A fitted model's guesses for materials that may not exist.

Paired Ga-on-Rh and Rh-on-Ga antisites in Rh₄GaAs (space group Pmc2₁, #26) (charge: 0) was studied in ML-DFT-r2SCAN, where its energy cost of swapping two nearby atoms equals 1.4 eV. Within ML-DFT-r2SCAN, SrGa₂ (space group P6/mmm, #191) is found to have a K0 of 47 GPa. La₂WO₆ (space group P2/c, #13) was studied in ML-DFT-r2SCAN, where its effective hole mass equals 6 m_0. Within ML-DFT-r2SCAN, Sr₆In₂₃Mn (space group Fm-3m, #225) is found to have a shear modulus G of 17 GPa.